Machine-learning estimates, not calculations

We ran ML-estimated r²SCAN+rVV10 on R-3m Sb(01-15) on R-3m KLaO2(0001) (remark: this method failed a lab check: work of separation) and found that its work of separation is 0.3 J m-2.
We ran ML-estimated r²SCAN+rVV10 on F-43m NiMnSb(100) on P213 PtAl(110) and found that its work of separation is 3.22 J m-2.
We ran ML-estimated r²SCAN+rVV10 on V<sub>3</sub>Si(100) deposited on YNiBi(110) (remark: this method failed a lab check: work of separation) and found that its work of separation is 2.49 J m-2.
We ran ML-estimated r²SCAN+rVV10 on AlInP<sub>2</sub>(001) [zincblende (100)] deposited on LaYO<sub>3</sub>(100) and found that its work of separation is 1.02 J m-2.
We ran ML-estimated r²SCAN+rVV10 on AlN(10-10) deposited on Rb<sub>2</sub>CaH<sub>4</sub>(001) and found that its work of separation is 0.62 J m-2.
When Fm-3m K2Te(110) on Pnma SrSnO3(001) is calculated with ML-estimated r²SCAN+rVV10, the work of separation is 0.84 J m-2.
We ran ML-estimated r²SCAN+rVV10 on PdTe<sub>2</sub>(0001) deposited on Nb<sub>2</sub>Se(001) and found that its work of separation is 0.79 J m-2.
We ran ML-estimated r²SCAN+rVV10 on Lu<sub>2</sub>O<sub>3</sub>(100) deposited on Si<sub>2</sub>CN<sub>4</sub>(100) and found that its work of separation is 1.82 J m-2.